About these data: all values are estimated by a machine-learned model of the named method and are neither calculated nor measured. Some random noise has been added.

When the Ta_i defect located at the Si (111)/IrGe boundary (remark: an idealized interface) is treated with estimated DFT (r2SCAN), the best-site segregation energy (interface minus semiconductor interior) is -2.7 eV.
At the estimated DFT (r2SCAN) level, the relaxed separation energy per unit area for Cu (001) bonded to V-terminated 211 MAX-type V2AlC (0001) with 9.9 atoms/nm² of F in between (remark: not checked against measurements) is about 0.3 J/m^2.
Estimated E$_{bind}$ (> 0 is attractive) for neutral pair from neutral constituents for O-site Bi paired with O-site H (Bi$_{\mathrm{O}}$–H$_{\mathrm{O}}$) in rutile TiO$_2$ (P4$_2$/mnm) (estimated hybrid DFT (HSE06)): about 0.0 eV.
Based on estimated r²SCAN+rVV10, the interfacial work of separation for Au (001)/CrB-type VB (111) with B impurities at 3.8e14 cm⁻² between film and substrate (remark: this method has passed no lab check, and failed one on pairs that react) is estimated at 2.73 J/m^2.
The table lists the estimated hybrid DFT (HSE06) binding energy (positive if they attract) (between neutral defects) for a pair made of a Cd atom occupying a Ge lattice site and a P atom occupying a Ge lattice site in zinc-blende SiGe (#216, ordered alloy) as about 1.39 eV.
The estimated hybrid DFT (HSE06) value of the binding energy of the added interstitial for the vacancy-dopant cluster AlV in diamond-cubic Ge with the Zr interstitial attached (remark: all defects neutral) is 2.7 eV.
The short answer is that the estimated hybrid DFT (HSE06) complex binding energy (neutral pair from neutral constituents, positive means attraction) for interstitial Li next to interstitial Mo in theta-Al2O3 (C2/m) is 0.56 eV.
In this work, the E_bind (energy cost of separating the pair) for neutral defects for C on Si's site next to Zr on Ge's site in zinc-blende SiGe (F-43m, an ordered alloy) at the estimated hybrid DFT (HSE06) level is 1.8 eV.
[estimated hybrid DFT (HSE06)] The binding energy (positive if they attract) (between neutral defects) for Sn on Si's site next to interstitial H in zinc-blende SiGe (F-43m, an ordered alloy) is 0.3 eV.
Density functional theory with estimated DFT (r2SCAN) puts the interface segregation energy (referenced to the dopant inside the semiconductor, negative if the best interface site attracts it) for the Pd (fcc)/Si (110) heterointerface hosting a single Al interstitial (remark: an idealized interface) at -3.5 eV.
For the incremental binding energy (separate cluster and interstitial minus the combined complex, all neutral) of the dopant-decorated vacancy NV in diamond-cubic Ge (Fd-3m) with one Ti atom in an interstitial position attached, estimated hybrid DFT (HSE06) yields 4.70 eV.
Turning to Au (111)/B-terminated aluminium diboride-type NbB2 (0001) with a sheet density of 3.0e14 B atoms per cm² between film and substrate (remark: not checked against measurements), the estimated DFT (r2SCAN) relaxed work of adhesion amounts to 1.18 J/m^2.
With exchange and correlation described by estimated DFT (r2SCAN), the relaxed interfacial work of separation for the Zn (0001)/TiSi2 (001) (C49 type) interface with 8.4e14 atoms/cm² of F (remark: not checked against measurements) is 0.3 J/m^2.
[estimated DFT (r2SCAN)] The interface segregation energy for C on a host lattice site at the interface that Si (111) forms with Er5Si3 (remark: an idealized interface) is -0.7 eV.
Estimated r²SCAN+rVV10 | a layer of Ag (111) on a substrate of fluorite-type CoSi2 (111) with 1.1e15 C atoms per square centimetre sandwiched between them (remark: this method has passed no lab check, and failed one on pairs that react) | relaxed adhesion energy (work per area to split the interface, minimized over which surface keeps the impurity) | 1.4 J/m^2
[estimated hybrid DFT (HSE06)] The binding energy Eb (positive if bound) for neutral pair from neutral constituents for the silicon-bismuth pair (Si(O)–Bi(O)) in θ-aluminium oxide (No. 12) is 0.5 eV.
